Machine-learning estimates, not calculations

interface between Na(110) and C-terminated Ti3AlC(111) (antiperovskite type); ML-r²SCAN+rVV10 (remark: this method has passed no lab check, and failed one on pairs that react); interfacial cleavage energy: 1.48 J/m^2
ZrNi3(10-10) (P63/mmc) on Nb3B2(111) (P4/mbm); ML-r²SCAN+rVV10; work of separation (WoS): 5.09 J/m^2
P-6m2 NbN(10-12) on Pnma Ir3Si4(100); ML-r²SCAN+rVV10; work of separation (WoS): 4.21 J/m^2
Ta3B2(110) (P4/mbm) on PtAl(100) (P213); ML-r²SCAN+rVV10; work of separation (WoS): 3.82 J/m^2
V3B4(001) (Immm) on Co(111) (Fm-3m); ML-r²SCAN+rVV10; work of separation (WoS): 4.91 J/m^2
V3Sb(110) (Pm-3n) on Pt3Ge(112) (I4/mcm); ML-r²SCAN+rVV10; work of separation (WoS): 5.68 J/m^2
HfSi2(001) (Cmcm) on BiOF(001) (P4/nmm); ML-r²SCAN+rVV10 (remark: this method failed a lab check: work of separation); work of separation (WoS): 1.02 J/m^2
WB(001) (I41/amd) on ZrSi2(001) (Cmcm); ML-r²SCAN+rVV10; work of separation (WoS): 3.22 J/m^2
Cmcm ScGe2(010) on Pnnm CrB4(101); ML-r²SCAN+rVV10; work of separation (WoS): 3.13 J/m^2
Ce(111) on PbWO4(001) (scheelite structure); ML-r²SCAN+rVV10 (remark: this method failed a lab check: a work of adhesion's change between two substrates); interfacial cleavage energy: 1.43 J/m^2
NdPt2(110) (Fd-3m) on HfMo2(110) (Fd-3m); ML-r²SCAN+rVV10; work of separation (WoS): 4.77 J/m^2
Zn(0001) (P63/mmc) on Zr(10-10) (P63/mmc); ML-r²SCAN+rVV10; work of separation (WoS): 2.87 J/m^2
P4/mbm V3B2(201) on Pnnm PtGe2(110); ML-r²SCAN+rVV10; work of separation (WoS): 3.19 J/m^2
TaTe2(20-1) (C2/m) on ZrB2(0001) (P6/mmm); ML-r²SCAN+rVV10; work of separation (WoS): 2.13 J/m^2
LuS(100) (Fm-3m) on CoGa3(001) (P42/mnm); ML-r²SCAN+rVV10; work of separation (WoS): 1.9 J/m^2
AlInN2(010) (Pmc21) [wurtzite (10-10)] on Li2O(111) (Fm-3m); ML-r²SCAN+rVV10; work of separation (WoS): 1.42 J/m^2
P-3m1 TiS2(0001) on I-42d SiO2(110); ML-r²SCAN+rVV10; work of separation (WoS): 0.31 J/m^2
I4/mcm Ta2Ni(211) on Fm-3m InTe(110); ML-r²SCAN+rVV10; work of separation (WoS): 2.31 J/m^2
NbP(001) (I41md) on NiAs(10-11) (P63/mmc); ML-r²SCAN+rVV10; work of separation (WoS): 3.72 J/m^2
TiAl3(001) (I4/mmm) on LiF(100) (Fm-3m); ML-r²SCAN+rVV10 (remark: this method failed a lab check: work of separation); work of separation (WoS): 0.69 J/m^2
Fm-3m NbC(100) on P-3m1 SrMg2Bi2(0001); ML-r²SCAN+rVV10 (remark: this method failed a lab check: work of separation); work of separation (WoS): 0.93 J/m^2
MgS(100) (Fm-3m) on CaO2H2(0001) (P-3m1); ML-r²SCAN+rVV10; work of separation (WoS): 0.34 J/m^2
interface between Re(0001) and Si-terminated La2SiO5(010) (X1 oxyorthosilicate type); ML-r²SCAN+rVV10 (remark: this method failed a lab check: a work of adhesion's change between two substrates); interfacial cleavage energy: 1.08 J/m^2
CoGe(001) (C2/m) on InP(100) (F-43m); ML-r²SCAN+rVV10 (remark: this method failed a lab check: work of separation); work of separation (WoS): 2.41 J/m^2